Please note that all values here are machine-learned estimates of the indicated method's results, not actual calculations or measurements. Some random noise has been added.

Our surrogate HSE06 estimate of the E_bind (positive means attraction) for neutral defects for a pair made of a Cu interstitial and a substitutional Co impurity at the Ge site (Cuᵢ–Co(Ge)) in zinc-blende GeSi (an ordered alloy) is 2.0 eV.
With the surrogate r²SCAN functional, the dopant segregation energy (best interface site relative to the semiconductor interior, negative if the interface is preferred) for Zn at a site normally held by Si at the Si (110) face beneath a layer of Sr5Ge3 (remark: an idealized interface) works out to -2.1 eV.
For the Ti_i defect placed at the Hf5Ge3-on-SiGe (001) interface (remark: an idealized interface), we find the surrogate r²SCAN segregation energy per atom (most stable interface position minus a position inside the semiconductor) to be about -2.20 eV.
Next is Mo at an interstitial site at the interface of Si (110) with an overlayer of V3Pd (remark: an idealized interface), where surrogate r²SCAN puts the interfacial segregation energy (energy at the preferred interface site, taking the semiconductor interior as zero) at -2.5 eV.
Our surrogate HSE06 estimate of the E_b (neutral pair from neutral constituents, positive = bound) for Zr_Ge–Te_O in rutile GeO2 (#136) is about -0.1 eV.
Note on the TiN (001)/W5Si3-structured Mo5Si3 (101) boundary decorated with C at a coverage of 0.18 ML (remark: this method has passed no lab check, and failed one on pairs that react): interfacial work of separation (both surfaces relaxed, impurity retained by the one that binds it more strongly) with surrogate r²SCAN+rVV10 is about 2.25 J m⁻².
Estimated binding energy of the complex (positive = bound) for neutral defects for La on Si's site next to interstitial W in diamond cubic Si (Fd-3m) (surrogate HSE06): 2.6 eV.
Question: For the Br-N pair (Br$_{\mathrm{O}}$–N$_{\mathrm{i}}$) in α-SnO (P4/nmm), what is the binding energy (positive if they attract) (between neutral defects) in surrogate HSE06? Answer: 0.7 eV.
Within the surrogate r²SCAN approximation, the segregation energy (final minus initial energy as the dopant leaves the semiconductor interior for the best interface site) for one Cr atom in an interstitial position at the junction of Ca5Ge3 and SiGe (110) (remark: an idealized interface) takes the value -1.2 eV.
Turning to Pd on Si's site next to W on Si's site in diamond cubic Si (Fd-3m), the surrogate HSE06 binding energy of the complex (neutral pair from neutral constituents, positive means attraction) amounts to about 0.8 eV.
Using surrogate HSE06, we find that the binding energy (positive if bound) for neutral defects for niobium substituting for titanium complexed with arsenic substituting for oxygen in anatase (titanium dioxide) is 1.34 eV.
We consider an interface between Yb3Si5 and SiGe (001) containing P occupying one Si site (remark: an idealized interface), for which the surrogate r²SCAN segregation energy (best interface site versus semiconductor bulk, negative values favour pile-up) is -1.4 eV.
Note on N on Ge's site next to Pt on Si's site in zinc-blende SiGe (F-43m, an ordered alloy): Eb for neutral defects (> 0 is attractive) with surrogate HSE06 is about 1.8 eV.
The surrogate r²SCAN functional places the dopant segregation energy (positive if the dopant prefers the semiconductor interior to every interface site) for a single Cl interstitial sitting between the Rh2Si film and the Si (110) surface (remark: an idealized interface) at about -3.31 eV.
When an interstitial Fe atom trapped by a cluster of one As substituted next to a vacancy in diamond cubic Si is treated with surrogate HSE06, the capture energy (drop in energy on adding one neutral interstitial to the neutral cluster) is 3.57 eV.
For Si on Sb's site next to interstitial Au in zinc-blende GaSb (F-43m), the binding energy (> 0 is attractive) for neutral defects expected from surrogate HSE06 is 0.9 eV.
